Values estimated by a neural network for known or invented materials (not first-principles results).

Calculations on an Al-on-Mg substitution in Mg₂SiSe₄ (#62) with ML-HSE (remark: further charges may be stable) yield an E(0/+1) - E_VBM of 2.53 eV.
Calculations on a S-on-P substitution in MgCdSi₂P₄ (#82) with ML-r2SCAN with HSE06 band edges (remark: further charges may be stable) yield an E(0/+1) - E_VBM of 1.95 eV.
Calculations on a native Sr interstitial in Sr₃ZrF₁₀ (#63) with ML-DD-RSH-CAM (remark: further charges may be stable) yield an E(0/+1) - E_VBM of 8.97 eV.
With ML-HSE, we obtain for Sr on Ba's site in BaMoO4 (I41/a) (remark: further charges may be stable) an E(0/+1) - E_VBM of 0.78 eV.
With ML-r2SCAN with HSE06 band edges, we obtain for a N-on-O substitution in AgTaO₃ (#167) (remark: further charges may be stable) an E(0/+1) - E_VBM of 0.96 eV.
With ML-HSE, we obtain for a S-on-N substitution in CaWON₂ (#1) (remark: further charges may be stable) an E(0/+1) - E_VBM of 1.59 eV.
Calculations on F vacancy in Au2BrF7 (P-1) with ML-r2SCAN with HSE06 band edges (remark: further charges may be stable) yield an E(0/+1) - E_VBM of 0.92 eV.
With ML-r2SCAN with HSE06 band edges, we obtain for a Se vacancy defect in MgBe₃Se₄ (#115) (remark: further charges may be stable) an E(0/+1) - E_VBM of 1.99 eV.
Calculations on an Al-on-Mg substitution in MgSeO₄ (#63) with ML-HSE (remark: further charges may be stable) yield an E(0/+1) - E_VBM of 4.00 eV.
Calculations on a native Ge interstitial in GeTeO₄ (#148) with ML-r2SCAN with HSE06 band edges (remark: further charges may be stable) yield an E(0/+1) - E_VBM of 2.66 eV.
Calculations on a H interstitial defect in MoN₂ (#194) with ML-r2SCAN with HSE06 band edges (remark: further charges may be stable) yield an E(0/+1) - E_VBM of 1.50 eV.
With ML-r2SCAN with HSE06 band edges, we obtain for a Zr-on-Ac substitution in Ac₂HfO₅ (#15) (remark: further charges may be stable) an E(0/+1) - E_VBM of 4.83 eV.
With ML-HSE, we obtain for a Ba-on-Rb substitution in RbH (#225) (remark: further charges may be stable) an E(0/+1) - E_VBM of 3.76 eV.
Calculations on an O-on-F antisite in BaGa(AlO₃)F₂ (#176) with ML-r2SCAN with HSE06 band edges (remark: further charges may be stable) yield an E(0/+1) - E_VBM of 1.23 eV.
Calculations on a native Hf interstitial in Lu₂HfO₄Se (#166) with ML-HSE (remark: further charges may be stable) yield an E(0/+1) - E_VBM of 2.81 eV.
With ML-r2SCAN with HSE06 band edges, we obtain for a N-on-O substitution in LaSb₃O₉ (#63) (remark: further charges may be stable) an E(0/+1) - E_VBM of 0.41 eV.